Within ML-r2SCAN+rVV10, a Ta2Se contact to single-layer HfS2 is found to have a unrelaxed work of separation of 0.38 J/m².
Within ML-r2SCAN+rVV10, a MoSi2(110) contact to single-layer arsenene is found to have a unrelaxed work of separation of 1.36 J/m².
monolayer MoS2 on WSi2(110) was studied in ML-r2SCAN+rVV10, where its unrelaxed work of separation equals 0.95 J/m².
Within ML-r2SCAN+rVV10, a MoSi2(110) contact to single-layer WSi2N4 is found to have a unrelaxed work of separation of 0.37 J/m².
a Pb(100) contact to single-layer PtTe2 was studied in ML-r2SCAN+rVV10, where its unrelaxed work of separation equals 0.49 J/m².
Within ML-r2SCAN+rVV10, an In(101) contact to single-layer ZrS2 is found to have a unrelaxed work of separation of 0.57 J/m².
a Td-WTe2 contact to single-layer HfSe2 was studied in ML-r2SCAN+rVV10, where its unrelaxed work of separation equals 0.25 J/m².
an Ir(100) contact to single-layer WS2 was studied in ML-r2SCAN+rVV10, where its unrelaxed work of separation equals 1.66 J/m².